Neural-network predictions for possibly hypothetical materials (not first-principles results)

At the ML-DFT (r2SCAN) level, AlTa on an amorphous HfO$_2$ substrate (remark: a learned potential made the glass) shows an unrelaxed work of separation of 2.2 J/m^2.
At the ML-r²SCAN+rVV10 with HSE06 band edges level, F-43m AlSb(110) on R-3m Ba2NF(10-14) shows a VBO (film relative to the substrate) of 0.5 eV.
At the ML-hybrid DFT (HSE06) level, the (110) K$_2$GeSeS$_2$ surface [Cmc2$_1$, orthorhombic] (from the bulk band edges) shows an ionization potential (IP) of 5.3 eV.
According to ML-DFT (r2SCAN), the (001) surface plane of lithium scandium oxide LiSc$_2$O$_3$ [Cmmm, orthorhombic] has a work function φ of 2.9 eV.
According to ML-DFT (r2SCAN), C5H5O3N [Cm] has a CBM effective mass of 4 m₀.
According to ML-DFT (r2SCAN), a-In$_{0.66}$Mg$_{0.19}$Si$_{0.15}$O$_{1.48}$ (remark: a learned potential made the glass) has a static relative permittivity ε$_r$ of 13.
According to ML-DFT-PBEsol, Hf5Te4 [I4/m] has an electrical resistivity at 300 K of 65 μΩ-cm.
At the ML-DFT (r2SCAN) level, Hf$_4$Ti$_7$SiO$_{24}$ [P4$_2$/mnm, tetragonal] (temperature: 300) shows a mean κ$_{lat}$ at 300 K with no phonon–isotope scattering (r2SCAN phonon BTE) of 3.1 W m⁻¹ K⁻¹.